Estimates for ideal, clean interfaces

Compound & Method & Remark & Work of separation [J/m²] \\
\hline
OsAs2(101) [Pnnm] covered by LaPd3(110) [Pm-3m] & ML-predicted r²SCAN+rVV10 & this method failed a lab check: work of separation & 2.6 \\
P21/m HfSe3(101) on Fm-3m LiBr(100) & ML-predicted r²SCAN+rVV10 & - & 0.3 \\
NaYS2(10-14) [R-3m] covered by VN(100) [Fm-3m] & ML-predicted r²SCAN+rVV10 & this method failed a lab check: work of separation & 0.6 \\
Cu(001)/Mo-terminated A15-type Mo3Si(001) interface & ML-predicted r²SCAN+rVV10 & this method has passed no lab check, and failed one on pairs that react & 3.7 \\
ZrSi2(001) [Cmcm] covered by YPt3(100) [Pm-3m] & ML-predicted r²SCAN+rVV10 & - & 4.3 \\
Ta(110) on Sr-ended SrVO3(001) (cubic perovskite structure) & ML-predicted r²SCAN+rVV10 & this method has passed no lab check, and failed one on pairs that react & 1.8 \\
La2TiO5(001) [Pnma] covered by AgInSe2(101) [I-42d] & ML-predicted r²SCAN+rVV10 & - & 0.9 \\
Cmc21 Cs2S3(010) on R-3c LaAlO3(10-14) & ML-predicted r²SCAN+rVV10 & - & 0.4 \\
KMgF3(110) [Pm-3m] covered by ZrAl3(001) [I4/mmm] & ML-predicted r²SCAN+rVV10 & this method failed a lab check: work of separation & 0.8 \\
GaS(0001) [P63/mmc] covered by YAlO3(001) [Pnma] & ML-predicted r²SCAN+rVV10 & - & 0.3 \\
C(111) [Fd-3m] covered by BiNbO4(110) [Pnna] & ML-predicted r²SCAN+rVV10 & - & 3 \\
Cmcm CaSO4(010) on Fd-3m Y2Ti2O7(100) & ML-predicted r²SCAN+rVV10 & - & 1 \\
TlAgTe(001) [Pnma] covered by MoSe2(0001) [P63/mmc] & ML-predicted r²SCAN+rVV10 & - & 0.3 \\
MoN(11-20) [P63mc] covered by MoO2(100) [P21/c] & ML-predicted r²SCAN+rVV10 & - & 3 \\
BaMoO3(100) [Pm-3m] covered by HoAs(100) [Fm-3m] & ML-predicted r²SCAN+rVV10 & - & 2.6 \\
Pnma Pt2Ge3(001) on Fm-3m RbCl(100) & ML-predicted r²SCAN+rVV10 & this method failed a lab check: work of separation & 0.3 \\
Fe2B(001) [I4/mcm] covered by TaB2(0001) [P6/mmm] & ML-predicted r²SCAN+rVV10 & - & 5.9 \\
PbS(100) [Fm-3m] covered by RbGeI3(100) [Pm-3m] & ML-predicted r²SCAN+rVV10 & - & 0.3 \\
R-3m NaHoS2(0001) on P-3m1 Ge2As2Te5(0001) & ML-predicted r²SCAN+rVV10 & - & 0.3 \\
La(001)/rock salt-type CaO(001) interface & ML-predicted r²SCAN+rVV10 & this method failed a lab check: a work of adhesion's change between two substrates & 0.7 \\
CsPbBr3(010) [Pnma] covered by Co2MnSi(110) [Fm-3m] & ML-predicted r²SCAN+rVV10 & this method failed a lab check: work of separation & 0.9 \\
Ta2B(101) [I4/mcm] covered by NbP(001) [I41md] & ML-predicted r²SCAN+rVV10 & - & 4.7 \\
NiSb(10-11) [P63/mmc] covered by Ti2O(01-11) [P-3m1] & ML-predicted r²SCAN+rVV10 & - & 2.9 \\
P63/m Nb3S4(10-10) on F-43m CdTe(110) & ML-predicted r²SCAN+rVV10 & this method failed a lab check: work of separation & 1 \\